Task: estimate the ML-r²SCAN+U result for MgCrNb(HfO<sub>4</sub>)<sub>2</sub>F<sub>2</sub> in P1, no. 1.
Answer: electron effective mass m* 4.5 m0

Q: What does ML-r2SCAN give for Ba2LaSbO6 in R-3?
A: The electron effective mass m* is 0.57 m0.

Q: What does ML-r2SCAN give for Ca<sub>6</sub>Al<sub>2</sub>GaSn<sub>3</sub>N<sub>9</sub> in R-3m, no. 166?
A: The electron effective mass m* is 0.49 m0.

Q: What does ML-r2SCAN give for SrBiYO<sub>4</sub> in Cmcm, no. 63?
A: The electron effective mass m* is 0.61 m0.

Task: estimate the ML-r2SCAN result for Sr<sub>2</sub>BeHfS<sub>5</sub> in Cmc2<sub>1</sub>, no. 36.
Answer: electron effective mass m* 0.55 m0

Q: What does ML-r²SCAN+rVV10 give for C<sub>14</sub>H<sub>10</sub>Ag<sub>2</sub>N<sub>2</sub>O<sub>9</sub> in C2/c, no. 15?
A: The electron effective mass m* is 5.1 m0.

Q: What does ML-r²SCAN+rVV10 give for Ba2InAsTe5 in Cmc21?
A: The electron effective mass m* is 0.29 m0.

Q: What does ML-r2SCAN give for AlTe in R3m, no. 160?
A: The electron effective mass m* is 0.42 m0.

Task: estimate the ML-r2SCAN result for FrAlF<sub>4</sub> in C2/c, no. 15.
Answer: electron effective mass m* 0.44 m0

Task: estimate the ML-HSE06 with spin-orbit coupling where it matters, over all directions result for C<sub>18</sub>H<sub>26</sub>K<sub>2</sub>N<sub>2</sub>O<sub>4</sub>S<sub>4</sub> in P-1, no. 2.
Answer: electron effective mass m* 4.3 m0

Task: estimate the ML-r2SCAN result for BaAu(SeO<sub>3</sub>)<sub>2</sub> in C2/c, no. 15.
Answer: electron effective mass m* 10.6 m0

Q: What does ML-r²SCAN+rVV10 give for SrYAgTe<sub>3</sub> in P2<sub>1</sub>/c, no. 14?
A: The electron effective mass m* is 0.54 m0.